Output of a DFT surrogate for possibly hypothetical materials.

[ML-r2SCAN+SOC] C14H16SrN2O6S in C2/c, No. 15: SOC-induced conduction-band spin splitting = 0.0 meV